Calculated results with some random noise added

Calculations on a defect pair of a S dopant on an O site and a S dopant on an O site in β-gallium sesquioxide with approximate DFT-HSE06 yield an E_bind for (S_O-S_O)^× from S_O^× + S_O^× (energy released on pairing) of -0.11 eV.
Calculations on a defect pair of a F dopant on an O site and a Zn dopant on an Al site in alpha-aluminum(III) oxide with approximate DFT-HSE06 yield an E_bind for (F_O-Zn_Al)^× from F_O^• + Zn_Al′ (energy released on pairing) of 0.72 eV.